# Neural-network predictions for real and hypothetical materials (not first-principles results)

monoclinic Ta$_{5}$Zr$_{4}$Ir (P2$_{1}$/c)
functional: ML-DFT (r2SCAN)
Q$_{LSP}$ (−ε′/ε″) at 633 nm: 0.28